| Formula | Space group | System | Method | Remark | Result |
|---|---|---|---|---|---|
| CaZrxHf1−xO3 (x = 0.5)/BaTixGe1−xO3 (x = 0.25) heterostructure on a (001) SrZrO3 substrate | - | - | an ML model of a dielectric-dependent hybrid with spin–orbit coupling | this method failed a lab check | hole barrier from the first layer into the second -0.69 eV |
| Ba4Sr5Ca3 | P-1 | Ca and Ba on each other's sites, charge: 0 | ML-r2SCAN | - | energy to exchange two nearby atoms -0.16 eV |
| crystalline HfTi–a-HfSiO4 interface, with 2 interfacial O atoms per nm² | - | - | ML-r2SCAN | a learned potential made the glass | unrelaxed work of separation 2.91 J/m² |
| diamond (110) contacted by Fe2B | - | - | ML-r2SCAN with HSE06 band edges | this method failed a lab check | electron barrier 4.15 eV |
| orthorhombic Ta3YO9 | #62 | at a temperature of 300 K | ML-r2SCAN | - | isotopically pure lattice thermal conductivity 5.4 W/(m K) |
| triclinic Ga13Fe11O32 | #2 | - | ML-r2SCAN+U and HSE06 | - | static dielectric constant 13.3 |
| F-43m GaN(111)A on P63/mmc Mg(0001) | - | - | ML-r2SCAN+rVV10 | this method failed a lab check | work of separation 2.83 J/m² |
| monoclinic LiCu4B10C10N10Co5 | #14 | - | ML-HSE06 | - | predicted band gap 1.00 eV |
| cubic TiAlAcSrO6 | #216 | (100) face | ML-r2SCAN | - | ionization potential 4.77 eV |
| tetragonal SrNb4O6 (001)/rock-salt MgO (100) stack | - | - | ML-r2SCAN+rVV10 with HSE06 band edges | this method failed a lab check | electron barrier 3.24 eV |
| orthorhombic CrWZr2B2P2 | #38 | - | ML-r2SCAN | - | bulk modulus 199 GPa |
| amorphous Zn52In40Ga8 oxide | - | - | ML-r2SCAN | a learned potential made the glass | static dielectric constant 14.2 |